Rough figures, taken from calculations and perturbed at random

compound & symmetry & system & functional & remark & result \\
\hline
corundum (aluminum oxide) & - & complex of a gallium-on-aluminum substitution and a carbon-on-oxygen substitution & approximate HSE06 & C_O–Ga_Al(+6) may not be converged; C_O–Ga_Al(+4) may not be converged & transition level (+4/+6) above E$_{v}$ 0.82 eV \\
HZO & Pc & complex of a scandium-on-hafnium substitution and a carbon-on-oxygen substitution, ordered alloy structure & approximate HSE06 & - & transition level (-1/+1) above E$_{v}$ 3.55 eV \\
ferroelectric orthorhombic hafnia & - & silicon-on-hafnium substitution & approximate HSE06 & - & acceptor level (-1/0) above E$_{v}$ 4.6 eV \\
InGaZnO4 & P2/m & Sn on In's site next to a vacancy of Ga, an ordered alloy & approximate HSE06 & Sn_In–v_Ga(+3) can rearrange into a lower defect; the host may rearrange around Sn_In–v_Ga(+3); Sn_In–v_Ga(+2) can rearrange into a lower defect; the host may rearrange around Sn_In–v_Ga(+2) & triple donor level (+2/+3) above E$_{v}$ 0.63 eV \\
monoclinic zirconium dioxide & P2$_{1}$/c & complex of a vacant oxygen site and a carbon-on-oxygen substitution & approximate HSE06 & - & acceptor level (-1/0) above E$_{v}$ 4.25 eV \\
beta-Ga2O3 & C2/m & S on O's site next to interstitial Ga & approximate HSE06 & S_O–Ga_i(+7) may not be converged; S_O–Ga_i(+5) may not be converged & transition level (+5/+7) above E$_{v}$ 0.36 eV \\
low quartz (silica) & - & complex of a sulfur-on-oxygen substitution and a magnesium-on-silicon substitution & approximate HSE06 & - & double acceptor level (-2/-1) above E$_{v}$ 3.83 eV \\